Machine-learning estimates, not calculations

With ML-estimated r2SCAN+rVV10, we obtain for La(111) on MgB-ended MgB2(10−14) (aluminium diboride structure) (remark: this method has passed no lab check, and failed one on pairs that react) a reversible work per unit area to separate the interface into two free surfaces of 2.68 J m-2.
With ML-estimated r2SCAN+rVV10, we obtain for the P6/mmm LaCu₂(0001)/R3̄m CaCN₂(011̄2) interface (remark: this method failed a lab check: work of separation) a work per unit area to separate the interface into two free surfaces of 0.82 J m-2.
Calculations on the I4₁/amd YSi₂(001)/C2/m Ni₃Sn₄(100) interface with ML-estimated r2SCAN+rVV10 yield a work per unit area to separate the interface into two free surfaces of 2.8 J m-2.
Calculations on P63/mcm Zr5Al3C(10-10) on P63/mmc Hf(10-11) with ML-estimated r2SCAN+rVV10 yield a work per unit area to separate the interface into two free surfaces of 3.38 J m-2.
Calculations on the I4₁md NbP(001)/I4/mmm Sr₄P₂O(110) interface with ML-estimated r2SCAN+rVV10 (remark: this method failed a lab check: work of separation) yield a work per unit area to separate the interface into two free surfaces of 1.23 J m-2.
With ML-estimated r2SCAN+rVV10, we obtain for the P2₁/m Ir₄Si₅(001)/P6₃/mmc YCuO₂(112̄0) interface (remark: this method failed a lab check: work of separation) a work per unit area to separate the interface into two free surfaces of 2.29 J m-2.
Calculations on the I4/mcm W₅Si₃(100)/Pm3̄m MgAg(110) interface with ML-estimated r2SCAN+rVV10 yield a work per unit area to separate the interface into two free surfaces of 2.14 J m-2.
With ML-estimated r2SCAN+rVV10, we obtain for I-42d AgInSe2(101) on Fm-3m KCl(110) a work per unit area to separate the interface into two free surfaces of 0.3 J m-2.
Calculations on C2/c BiVO4(010) on C2/c LiTa3O8(110) with ML-estimated r2SCAN+rVV10 yield a work per unit area to separate the interface into two free surfaces of 0.55 J m-2.
Calculations on the F4̄3m SiC(100)/P4/nmm BiOI(001) interface with ML-estimated r2SCAN+rVV10 yield a work per unit area to separate the interface into two free surfaces of 0.49 J m-2.
With ML-estimated r2SCAN+rVV10, we obtain for Cu₃Au(111) on top of N-terminated MoN(112̄0) (remark: this method has passed no lab check, and failed one on pairs that react) a reversible work per unit area to separate the interface into two free surfaces of 1.69 J m-2.
With ML-estimated r2SCAN+rVV10, we obtain for the I4/mmm TiAl₃(101)/Pm3̄m PrCd(100) interface a work per unit area to separate the interface into two free surfaces of 2.6 J m-2.
Calculations on the Pnma NiSi(001)/Fm3̄m NaBr(100) interface with ML-estimated r2SCAN+rVV10 (remark: this method failed a lab check: work of separation) yield a work per unit area to separate the interface into two free surfaces of 0.39 J m-2.
Calculations on Ca(111) on CaO(001) (rock salt structure) with ML-estimated r2SCAN+rVV10 (remark: this method failed a lab check: a work of adhesion's change between two substrates) yield a reversible work per unit area to separate the interface into two free surfaces of 0.58 J m-2.
With ML-estimated r2SCAN+rVV10, we obtain for P63/mmc C(0001) on Pmmn Cu3Ge(001) a work per unit area to separate the interface into two free surfaces of 0.45 J m-2.
Calculations on the Pmn2₁ Cu₃PSe₄(010)/Cmcm BaZnOS(010) interface with ML-estimated r2SCAN+rVV10 yield a work per unit area to separate the interface into two free surfaces of 0.67 J m-2.